# Machine-learning estimates for known or invented materials

We ran ML-HSE on a V_H center in Se15H13F (Cc) (remark: further charges may be stable) and found that its charge-state transition level (-/0) referenced to the VBM is 1.41 eV. When a Si_P center in Sn2Ag3Ge3P6 (I-43m) is calculated with ML-HSE (remark: further charges may be stable), the charge-state transition level (-/0) referenced to the VBM is 0.03 eV. When a V_P center in SnZnP2 (I-42d) is calculated with ML-DD-RSH-CAM (remark: further charges may be stable), the charge-state transition level (-/0) referenced to the VBM is 1.00 eV. When a V_Au center in Zn2AuSiSe4 (I-42m) is calculated with ML-HSE (remark: further charges may be stable), the charge-state transition level (-/0) referenced to the VBM is 0.10 eV. We ran ML-HSE on a Ca_Zr center in Zr7Ca2O16 (R-3) (remark: further charges may be stable) and found that its charge-state transition level (-/0) referenced to the VBM is 0.83 eV. We ran ML-HSE on a Nb_Si center in SiC (P3m1) (remark: further charges may be stable) and found that its charge-state transition level (-/0) referenced to the VBM is 2.72 eV. We ran ML-r2SCAN with HSE06 band edges on a Mg_La center in La4Si2O7Se3 (I4_1/amd) (remark: further charges may be stable) and found that its charge-state transition level (-/0) referenced to the VBM is 0.54 eV. We ran ML-DD-RSH-CAM on interstitial Rh in K2RhAgH6 (P-3m1) (remark: further charges may be stable) and found that its charge-state transition level (-/0) referenced to the VBM is 4.06 eV. We ran ML-HSE on a V_O center in Ge2WO5 (P2_1/c) (remark: further charges may be stable) and found that its charge-state transition level (-/0) referenced to the VBM is 2.51 eV. We ran ML-r2SCAN with HSE06 band edges on a Sb_i center in ZnGeSb2 (I-42d) (remark: further charges may be stable) and found that its charge-state transition level (-/0) referenced to the VBM is 0.34 eV. We ran ML-r2SCAN with HSE06 band edges on a Nb_Gd center in Bi2LuGdO6 (I2_13) (remark: further charges may be stable) and found that its charge-state transition level (-/0) referenced to the VBM is 3.44 eV. When Ti on Al's site in AlSb (F-43m) is calculated with ML-r2SCAN+rVV10 with HSE06 band edges (remark: further charges may be stable), the charge-state transition level (-/0) referenced to the VBM is 1.11 eV. We ran ML-HSE on interstitial Sn in SnO (Pca21) (remark: further charges may be stable) and found that its charge-state transition level (-/0) referenced to the VBM is 1.68 eV. When a Be_B center in Sr7HfB6O18 (R-3) is calculated with ML-HSE (remark: further charges may be stable), the charge-state transition level (-/0) referenced to the VBM is 1.26 eV. We ran ML-r2SCAN with HSE06 band edges on a Li_Zn center in GaZn2AgSe4 (I-42m) (remark: further charges may be stable) and found that its charge-state transition level (-/0) referenced to the VBM is 0.09 eV. When a N_Al center in ordered In0.125Al0.875N (Cm) is calculated with ML-r2SCAN with HSE06 band edges (remark: further charges may be stable), the charge-state transition level (-/0) referenced to the VBM is 2.53 eV. When Ge on V's site in InVO4 (Cmcm) is calculated with ML-r2SCAN with HSE06 band edges (remark: further charges may be stable), the charge-state transition level (-/0) referenced to the VBM is 1.71 eV. We ran ML-r2SCAN+rVV10 with HSE06 band edges on an O_F center in GeNO3F (P2_1/c) (remark: further charges may be stable) and found that its charge-state transition level (-/0) referenced to the VBM is 2.30 eV. We ran ML-r2SCAN+rVV10 with HSE06 band edges on a V_P center in CuPO4 (C2/m) (remark: further charges may be stable) and found that its charge-state transition level (-/0) referenced to the VBM is 1.32 eV. We ran ML-DD-RSH-CAM on a S_P center in YP5 (P2_1/m) (remark: further charges may be stable) and found that its charge-state transition level (-/0) referenced to the VBM is 0.74 eV. When Li on Mg's site in MgAl2S4 (R-3m) is calculated with ML-r2SCAN+rVV10 with HSE06 band edges (remark: further charges may be stable), the charge-state transition level (-/0) referenced to the VBM is 0.85 eV. When N on O's site in Al2Mo3O12 (Pbcn) is calculated with ML-HSE (remark: further charges may be stable), the charge-state transition level (-/0) referenced to the VBM is 2.45 eV. When a Li_Zn center in ordered Mg0.5Zn0.5Se (Cm) is calculated with ML-r2SCAN+rVV10 with HSE06 band edges (remark: further charges may be stable), the charge-state transition level (-/0) referenced to the VBM is 0.55 eV. We ran ML-r2SCAN with HSE06 band edges on a Ga_Ge center in ordered Ge0.75Si0.25O2 (P3_221) (remark: further charges may be stable) and found that its charge-state transition level (-/0) referenced to the VBM is 2.19 eV. We ran ML-PBE0 on a Mg_Au center in Au2O3 (Ia-3) (remark: further charges may be stable) and found that its charge-state transition level (-/0) referenced to the VBM is 0.74 eV. We ran ML-DD-RSH-CAM on a V_As center in CdSiAsP (Cc) (remark: further charges may be stable) and found that its charge-state transition level (-/0) referenced to the VBM is 0.74 eV. When an O_i center in UPbK2O6 (Fm-3m) is calculated with ML-DD-RSH-CAM (remark: further charges may be stable), the charge-state transition level (-/0) referenced to the VBM is 3.18 eV. When an Au_i center in AuAgMg2Sr2O6 (Pm) is calculated with ML-r2SCAN with HSE06 band edges (remark: further charges may be stable), the charge-state transition level (-/0) referenced to the VBM is 2.01 eV. When a Sn_Bi center in Ir2AlBiSe6 (P2_1/m) is calculated with ML-r2SCAN with HSE06 band edges (remark: further charges may be stable), the charge-state transition level (-/0) referenced to the VBM is 0.09 eV. When a Mg_Bi center in RuBiLaO5 (P2/m) is calculated with ML-r2SCAN+rVV10 with HSE06 band edges (remark: further charges may be stable), the charge-state transition level (-/0) referenced to the VBM is 0.59 eV. We ran ML-r2SCAN with HSE06 band edges on N on Se's site in ZnSeSO5 (P-4m2) (remark: further charges may be stable) and found that its charge-state transition level (-/0) referenced to the VBM is 2.04 eV. When a F_i center in VNbO4F2 (P3_221) is calculated with ML-r2SCAN with HSE06 band edges (remark: further charges may be stable), the charge-state transition level (-/0) referenced to the VBM is 2.07 eV.